Estimated by a model fitted to DFT

Within ML-r2SCAN+rVV10, Pm3̄m TbZn(100) grown on P2₁3 iron monosilicide (100) (remark: this method failed a lab check: work of separation) is found to have a W_sep of 3.54 J m-2.

Within ML-r2SCAN+rVV10, the zirconium(0001)–rutile-type zinc fluoride (110) interface (remark: this method failed a lab check: a work of adhesion's change between two substrates) is found to have a W_sep of 1.8 J m-2.

Within ML-r2SCAN+rVV10, the beryllium(0001)–rhombohedral perovskite-type lanthanum aluminate (112̄0) interface (remark: this method failed a lab check: a work of adhesion's change between two substrates) is found to have a W_sep of 1.26 J m-2.

Pm-3m LaZn(100) on Fm-3m NbN(100) was studied in ML-r2SCAN+rVV10, where its W_sep equals 2.04 J m-2.

Within ML-r2SCAN+rVV10, P6/mmm YGa₂(101̄1) grown on Fm3̄m lead telluride (111) (remark: this method failed a lab check: work of separation) is found to have a W_sep of 0.95 J m-2.

P6₃/mmc chromium aluminum carbide (0001) grown on I4₁md tantalum arsenide (001) was studied in ML-r2SCAN+rVV10, where its W_sep equals 5.33 J m-2.

Fd3̄m HfW₂(111) grown on Cmc2₁ disilicon dinitride oxide (100) was studied in ML-r2SCAN+rVV10 (remark: this method failed a lab check: work of separation), where its W_sep equals 3.98 J m-2.

Within ML-r2SCAN+rVV10, Im3̄m potassium(110) grown on P2/c scandium tantalate (110) (remark: this method failed a lab check: work of separation) is found to have a W_sep of 0.69 J m-2.

Within ML-r2SCAN+rVV10, Pm3̄m MgPd(111) grown on Pm3̄m VTc(100) is found to have a W_sep of 3.74 J m-2.

Pnma Pt₂Ge₃(100) grown on Pm3̄n tungsten(111) was studied in ML-r2SCAN+rVV10, where its W_sep equals 4.95 J m-2.

Within ML-r2SCAN+rVV10, P6₃/mmc titanium(0001) grown on Pnma distrontium germanide (100) (remark: this method failed a lab check: work of separation) is found to have a W_sep of 1.54 J m-2.

Within ML-r2SCAN+rVV10, the molybdenum(110)–rutile-type ruthenium dioxide (110) interface (remark: this method has passed no lab check, and failed one on pairs that react) is found to have a W_sep of 4 J m-2.

P4/nmm HfSiS(001) grown on Pm3̄m LuPd(100) was studied in ML-r2SCAN+rVV10, where its W_sep equals 2.35 J m-2.

P6₃/mmc rhenium(0001) grown on Pm3̄m Sr₃SnO(100) was studied in ML-r2SCAN+rVV10, where its W_sep equals 2.11 J m-2.

Within ML-r2SCAN+rVV10, Fm-3m ScB12(111) on P-6m2 InSe(0001) (remark: this method failed a lab check: work of separation) is found to have a W_sep of 0.41 J m-2.

P6/mmm niobium diboride (0001) grown on I4/mcm Pt₃Ge(101) was studied in ML-r2SCAN+rVV10, where its W_sep equals 5.05 J m-2.

Within ML-r2SCAN+rVV10, P2₁/c hafnium oxide (101̄) grown on R3̄m RbTbSe₂(101̄1) is found to have a W_sep of 0.78 J m-2.

Cmcm yttrium monosilicide (001) grown on P6₃/mmc hafnium(101̄0) was studied in ML-r2SCAN+rVV10, where its W_sep equals 3.03 J m-2.

Within ML-r2SCAN+rVV10, I4/mmm TiAl3(001) on Cmcm YGe3(021) is found to have a W_sep of 2.66 J m-2.

Within ML-r2SCAN+rVV10, P6/mmm zirconium diboride (101̄1) grown on Fm3̄m calcium telluride (100) (remark: this method failed a lab check: work of separation) is found to have a W_sep of 1.31 J m-2.

C2/m CuAl(001) grown on R3̄m NaInSe₂(101̄4) was studied in ML-r2SCAN+rVV10 (remark: this method failed a lab check: work of separation), where its W_sep equals 1.06 J m-2.

Within ML-r2SCAN+rVV10, P6̄m2 niobium nitride (101̄0) grown on Pnma platinum monogermanide (011) is found to have a W_sep of 1.18 J m-2.

Within ML-r2SCAN+rVV10, Imm2 Cu₂SnTe₃(010) grown on F4̄3m beryllium sulfide (110) (remark: this method failed a lab check: work of separation) is found to have a W_sep of 0.24 J m-2.

Within ML-r2SCAN+rVV10, Fm3̄m PtIn₂(111) grown on P6₃/m silicon nitride (0001) (remark: this method failed a lab check: work of separation) is found to have a W_sep of 2 J m-2.